According to ML-HSE06 + SOC, In0.3125Al0.1875Ga0.5As0.3125P0.6875/GaAs on GaAs(001) (remark: this method failed a lab check) has a valence band offset E$_v$(In$_{0.3125}$Al$_{0.1875}$Ga$_{0.5}$As$_{0.3125}$P$_{0.6875}$) − E$_v$(GaAs) of -0.4 eV.

According to ML-r²SCAN+U, Ti$_3$La$_2$Lu$_2$O$_{12}$ (#14) has a shear elastic modulus of 95 GPa.

At the ML-DFT (r2SCAN) level, silicon(111) covered by ScRh shows a specific interfacial energy of 0.2 J/m^2.

According to ML-r²SCAN+D3, amorphous Se$_{0.67}$Ge$_{0.23}$As$_{0.1}$ (remark: a learned potential made the glass) has a predicted band gap excluding tail states of 1.8 eV.

At the ML-r²SCAN+rVV10 level, an Au$_2$PtLa(1 1 2) slab (#63) shows a work function of 3.9 eV.

According to ML-DFT (r2SCAN), Co$_7$Ti$_6$Nd$_2$B$_4$ (#191) has a plasma energy of 2.2 eV.

According to ML-r²SCAN with hybrid band edges, a-Hf$_{0.7}$Ge$_{0.3}$O$_2$ in contact with 4H-SiC (remark: a learned potential made the glass; this method failed a lab check) has a conduction band offset (Hf$_{0.7}$Ge$_{0.3}$O$_2$ relative to 4H-SiC) of 0.8 eV.

At the ML-r²SCAN with hybrid band edges level, amorphous Ba0.7Hf0.3O1.3 on 4H-SiC (remark: a learned potential made the glass; this method failed a lab check) shows a conduction band offset (Ba$_{0.7}$Hf$_{0.3}$O$_{1.3}$ relative to 4H-SiC) of 0.0 eV.

At the ML-r²SCAN+rVV10 with HSE06 band edges level, iridium(111)/1L-WSSe (S side down) (remark: this method failed a lab check) shows a Φ$_{Bn}$ of 0.8 eV.

At the ML-DFT (r2SCAN) level, the (101) surface of NbIrTi (Pnma) shows an E$_{surf}$ of 2.5 J/m^2.

At the ML-DFT (r2SCAN) level, Ca$_2$ZnSb$_2$W$_2$S$_{12}$ (#1) (remark: without LO-TO splitting) shows a highest phonon wavenumber at q = 0 (without LO–TO splitting) of 452 cm⁻¹.

According to ML-DFT (r2SCAN), a Ta$_2$Cu$_3$O$_8$(0 1 0) slab (#2) has an E$_{surf}$ of 0.9 J/m^2.

At the ML-r²SCAN+rVV10 level, a Bi$_2$InK$_3$(1 1 2) slab (#72) shows an E$_{surf}$ of 0.3 J/m^2.

At the ML-DFT (r2SCAN) level, the (10-12) surface of Ba4Hf3ZrF24 (P63cm) shows an E$_{vac}$ − E$_{VBM}$ of 8.7 eV.

According to ML-DFT (r2SCAN), amorphous tin niobium oxynitride (Sn$_{0.84}$Nb$_{0.16}$O$_{0.297}$N$_{1.189}$) (remark: a learned potential made the glass) has a static relative permittivity of 24.

At the ML-r²SCAN+U level, a magnesium molybdate(1 1 -1) slab (#14) shows an E$_{vac}$ − E$_{VBM}$ of 8.1 eV.

At the ML-hybrid DFT (HSE06) level, V$_2$PbBaO$_7$ (#14) shows an ε$_∞$ of 3.8.

At the ML-hybrid DFT (HSE06) level, a CoGaLiBO$_5$(2 1 0) slab (#33) (from the bulk band edges) shows an E$_{vac}$ − E$_{VBM}$ of 7.8 eV.

At the ML-DFT (r2SCAN) level, a Co$_6$Hf$_2$Li(20-21) slab (#191) shows an E$_{surf}$ of 2.2 J/m^2.

At the ML-r²SCAN with HSE06 band edges level, substitutional Mg on the Sr site in SnSr$_2$BaS$_4$ (#119) (remark: further charges may be stable) shows an E(+1/0) - E$_{VBM}$ of 0.0 eV.

According to ML-DFT (r2SCAN), the Pt_Rh + Rh_Pt antisite pair in PtRhHf$_2$ (#63) (charge: 0) has a ΔE for site exchange of a nearby atom pair of 0.4 eV.

At the ML-DFT (r2SCAN) level, Co$_{0.77}$B$_{0.23}$ glass (remark: a learned potential made the glass) shows a per-atom formation energy of 0.0 eV/atom.

At the ML-r²SCAN+rVV10 level, the (011) surface of SnIrSe (Pnna) shows an E$_{vac}$ − E$_{VBM}$ of 5.0 eV.

At the ML-hybrid DFT (HSE06) level, CoIr$_2$BaP (#107) shows a predicted energy band gap of 0.0 eV.

At the ML-DFT (r2SCAN) level, V in Ti at 650 K shows a ΔG$_{seg}$ (bulk → GB) of -0.2 eV.

At the ML-hybrid DFT (HSE06) level, Mg$_3$Lu$_2$O$_6$ (#15) shows a predicted energy band gap of 5.7 eV.

At the ML-hybrid DFT (HSE06) level, substitutional Al on the Zn site in ZnAg$_2$GeS$_4$ (#82) (remark: further charges may be stable) shows an E(+1/0) - E$_{VBM}$ of 2.1 eV.

At the ML-r²SCAN with HSE06 band edges level, β-Ga$_2$O$_3$(001) covered by NbRh (remark: this method failed a lab check) shows a Φ$_{Bn}$ of 0.1 eV.

At the ML-r²SCAN+U, with HSE06's ε∞ level, Rb2Na5AlRe2F20 (P21/c) shows a low-frequency dielectric constant of 6.4.

At the ML-r²SCAN+rVV10 level, C$_{22}$H$_{20}$N$_6$NiS$_4$ (#2) shows a B$_0$ of 13 GPa.

According to ML-DFT (r2SCAN), BaSbReO$_7$ (#4) has a predicted energy band gap of 3.1 eV.

At the ML-DFT (r2SCAN) level, amorphous Ge46Te37Se17 (remark: a learned potential made the glass) shows a static relative permittivity of 27.